crystal  space group  system  theory  remark  result
a-(Zr$_{0.93}$Ti$_{0.04}$Hf$_{0.03}$)O$_2$  -  -  ML-r2SCAN meta-GGA  a learned potential made the glass  static dielectric constant 24
Rb$_2$PdF$_6$  Fm$\bar{3}$m  H$_\text{i}$ center  ML-HSE06 hybrid DFT  further charges may be stable  transition level above valence band (+1/0) 2.2 eV
AgTa/a-ZrO$_2$  -  -  ML-r2SCAN meta-GGA  a learned potential made the glass  unrelaxed work of separation 1.0 J/m²
VB$_2$(10$\bar{1}$1)/PbBr$_2$(001)  -  -  ML-r2SCAN+rVV10 with HSE06 band edges  this method failed a lab check  electron barrier 0.8 eV
molybdenum trioxide (MoO$_3$)  Pna2$_1$  (100) slab, from the bulk band edges  ML-r2SCAN meta-GGA  -  ionization energy 8.6 eV
CoCr$_3$(PO$_4$)$_4$(10$\bar{1}$)  Pm  from the bulk band edges  ML-HSE06 hybrid DFT  -  ionization energy 8.5 eV
K2Ho4Cu4Se9  C2/m  neutral Cu vacancy, Cu-rich  ML-r2SCAN meta-GGA  -  formation energy 0.1 eV
β-(Al$_x$Ga$_{1-x}$)$_2$O$_3$ (x = 0.375)/β-AlGaO$_3$ (substrate: β-Al$_{0.5}$In$_{0.25}$Ga$_{1.25}$O$_3$(010))  -  -  an ML model of a dielectric-dependent hybrid+SOC  this method failed a lab check  electron barrier from the first layer into the second 0.3 eV
LiGaNbN$_3$  P2$_1$  Nb$_\text{Ga}$ center  ML-HSE06 hybrid DFT  further charges may be stable  transition level above valence band (+1/0) 3.0 eV
manganese (Mn)  I$\bar{4}$3m  Pt at infinite dilution  ML-r2SCAN meta-GGA  -  heat of solution from its element -1.4 eV
NbAs$_2$(20$\bar{1}$)/triclinic HfZrO$_4$(101) [baddeleyite (-101)]  -  -  ML-r2SCAN+rVV10 with HSE06 band edges  this method failed a lab check  electron barrier 2.0 eV
amorphous iron-tungsten (63 at.% Fe and 37 at.% W)  -  -  ML-r2SCAN meta-GGA  a learned potential made the glass  density 12.9 g/cm³
1L-GaS on a WSi$_2$(110) electrode  -  -  ML-r2SCAN+rVV10 with HSE06 band edges  this method failed a lab check  electron barrier 0.6 eV
Sc$_2$N(101)  P$\bar{1}$  -  ML-r2SCAN meta-GGA  -  adsorption energy of S by r2SCAN -3.9 eV
Ti$_6$Ir$_5$Cu(001)  Immm  -  ML-r2SCAN meta-GGA  -  surface energy 2.1 J/m²
InTe(111)/Y$_2$GeO$_5$(10$\bar{1}$)  -  -  ML-r2SCAN+rVV10 with HSE06 band edges  this method failed a lab check  electron barrier 1.8 eV